Estimates, from a fitted model

For each compound: ML-estimated formation enthalpy [eV/at.]; ML-estimated volume per atom [Å^3]
TlRbS$_{2}$: -0.76 28.8
Sn$_{4}$Bi$_{2}$Te$_{7}$: -0.30 32.3
BaSbS$_{3}$: -1.2 27.5
NaAs$_{3}$: -0.19 26.3
ZnMnCr$_{4}$O$_{8}$: -2.3 10.56
Sr(AsO$_{3}$)$_{2}$: -2.1 12.37
RbBBr4: -1.2 33.0
Ti$_{2}$MgCaO$_{6}$: -3.4 10.60
Cs$_{3}$Na$_{0.99}$Li$_{0.01}$Mo$_{2}$O$_{8}$: -2.2 20.4
La$_{3}$As: -0.9 30.8
Li$_{3}$RhO$_{3}$: -1.7 9.30
ZnC$_{5}$O$_{5}$: -0.8 13.94
Fe$_{2}$PdS$_{4}$: -0.51 17.08
Pt$_{3}$P: -0.37 14.71
CaAl: -0.30 26.8
Ti$_{5}$In$_{3}$: -0.25 19.05